# ML estimates for known or invented materials

Crystal, Symmetry, System, Functional, Remark, Result
Zn2HgSi3As6, "C2, no. 5", Cr_As center, ML-r2SCAN+rVV10 with HSE06 band edges, further charges may be stable, transition level above valence band (0/-1) 0.69 eV
cubic ScAuSn (110)/rhombohedral Ga2O3 (10-11) heterojunction, -, -, ML-r2SCAN+rVV10 with HSE06 band edges, -, valence offset (film less substrate) 4.20 eV
CsAuSe2O8, "C2/m, no. 12", N_O center, ML-r2SCAN with HSE06 band edges, further charges may be stable, transition level above valence band (+1/0) 1.15 eV
Sr5Ge3 on ZnS (110), -, -, ML-r2SCAN, -, interface energy -1.30 J/m²
KBeFeP2O8, "P21/c, no. 14", -, ML-r2SCAN+U, -, bulk modulus 66 GPa
sulfur in ruthenium at 750 K, -, -, ML-r2SCAN, -, free energy of segregation to grain boundaries -1.64 eV
AuCs2AsS4, "I-42m, no. 121", -, ML-r2SCAN, -, formation energy -0.70 eV/atom
Ru2EuGe2, "I4/mmm, no. 139", -, ML-r2SCAN, -, bulk modulus 108 GPa
HoB2O4Cl, Cmcm, at 300 K, ML-r2SCAN, -, isotopically pure lattice thermal conductivity 5.0 W/(m K)
a-SiO2/a-HfO2 (oxide layer: 50% Be + 50% Eu), -, -, ML-r2SCAN, a learned potential made the glass; this method failed a lab check; the HfO2 is largely crystalline, threshold shift -0.238 V
CoInO3, "Cmcm, no. 63", Br_O center, ML-r2SCAN with HSE06 band edges, further charges may be stable, transition level above valence band (+1/0) 2.73 eV
"interface of AlP0.375As0.625 with CdSe0.875S0.125, (110) orientation, at the in-plane lattice constant of GaAs", -, -, ML-HSE06+SOC, this method failed a lab check, hole barrier from the first layer into the second 0.07 eV